Machine-learning estimates, not calculations

formula  theory  remark  interfacial work of separation [J m-2]
film of RuAl(110) on B-terminated rhenium diboride-structured ReB₂(0001)  ML-predicted r2SCAN+rVV10  this method has passed no lab check, and failed one on pairs that react  3.7
film of hcp Lu(10-11) on cubic CoSi₂(111)  ML-predicted r2SCAN+rVV10  -  3.9
film of Pu2C3-type Y₂C₃(110) on monoclinic Ni₃Sn₄(001)  ML-predicted r2SCAN+rVV10  -  2
film of orthorhombic Pd₃Te₂(010) on hexagonal Ru(10-10)  ML-predicted r2SCAN+rVV10  -  3.2
Pm-3m Ni3Si(110) on Fm-3m Ca(111)  ML-predicted r2SCAN+rVV10  -  3.2
film of cubic PdCu₃(100) on SiO₂(101) (I-42d)  ML-predicted r2SCAN+rVV10  this method failed a lab check: work of separation  2
film of cubic SrTiO₃(100) on cubic BaTe(100)  ML-predicted r2SCAN+rVV10  -  0.7
film of orthorhombic MoP₂(010) on orthorhombic ScGe(001)  ML-predicted r2SCAN+rVV10  -  1.7
film of cubic YPt₃(100) on fcc Co(111)  ML-predicted r2SCAN+rVV10  -  3.8
film of hexagonal C(0001) on orthorhombic BaCu₂Se₂(001)  ML-predicted r2SCAN+rVV10  this method failed a lab check: work of separation  0.4
film of fcc Pt(111) on cubic FeNi₃(111)  ML-predicted r2SCAN+rVV10  -  4.6
film of K(110) on wurtzite-structured ZnO(10−10)  ML-predicted r2SCAN+rVV10  this method failed a lab check: a work of adhesion's change between two substrates  0.8
film of bcc Nb(110) on orthorhombic Ag₂BaSnS₄(100)  ML-predicted r2SCAN+rVV10  this method failed a lab check: work of separation  2.6
film of cubic BaMoO₃(100) on fcc Ni(100)  ML-predicted r2SCAN+rVV10  -  2.6
film of TiSi₂(001) (Cmcm) on tetragonal YSi₂(001)  ML-predicted r2SCAN+rVV10  -  2.1
Pm-3m ZrRu(111) on Pnnm NiSb2(010)  ML-predicted r2SCAN+rVV10  -  3.3
film of rhombohedral Bi(01-15) on kagome CoSn(0001)  ML-predicted r2SCAN+rVV10  -  2
film of monoclinic ZrS₃(001) on triclinic CaGe₂O₅(10-1)  ML-predicted r2SCAN+rVV10  -  0.3
film of Cd(0001) on B-terminated rhombohedral MoB2-structured MoB₂(0001)  ML-predicted r2SCAN+rVV10  this method has passed no lab check, and failed one on pairs that react  1.4
film of ε-GaSe(0001) on cubic Li₂Se(111)  ML-predicted r2SCAN+rVV10  -  0.2
film of hexagonal Hf(10-10) on rhombohedral RbHoS₂(10-14)  ML-predicted r2SCAN+rVV10  this method failed a lab check: work of separation  1.5
film of NiAl(110) on delafossite-structured PdCoO₂(01−12)  ML-predicted r2SCAN+rVV10  this method has passed no lab check, and failed one on pairs that react  2.4
film of orthorhombic NiGe(001) on cubic CdS(110)  ML-predicted r2SCAN+rVV10  this method failed a lab check: work of separation  1
film of monoclinic MoO₂(10-1) on tetragonal Nb₅Te₄(110)  ML-predicted r2SCAN+rVV10  -  1